{"compound": "RhPt2SnTl2", "space_group": "R3", "method": "ML-r2SCAN+rVV10", "bulk modulus B [GPa]": 118}
{"compound": "Nb2PdFe", "space_group": "I4/mmm", "method": "ML-r2SCAN", "plasma energy ħω_p [eV]": 5.2}
{"compound": "Hf₂MgRuSb₂", "space_group": "No. 122", "system": "300 K", "method": "ML-r2SCAN", "isotope-pure lattice thermal conductivity (LTC) [W/(m·K)]": 8}
{"compound": "Rb₃Mn₂UO₆", "space_group": "No. 3", "method": "ML-r2SCAN+U", "predicted E_gap [eV]": 1.8}